Estimates, from a fitted model

# ML-estimated enthalpy of formation [eV/at.]; ML-estimated volume per atom V₀ [Å³ per atom]; ML-estimated thermal expansion coefficient α [10⁻⁶/K]; ML-estimated Debye temperature Θ_D [kelvins]
B13Ge2 | 0.18, 9.76, 4.9, 713
CuGe | 0.00, 15.12, 16.4, 330
CaAl2H8 | -0.22, 11.05, 13.5, 532
In7Se3 | -0.31, 26.9, 20.1, 178
PrYO3 | -3.8, 14.81, 9.5, 442
SrMg(CO3)2 | -2.4, 11.31, 15.6, 492
La2Os | -0.18, 29.1, 10.1, 151
Ni51Zr14 | -0.46, 12.75, 10.8, 378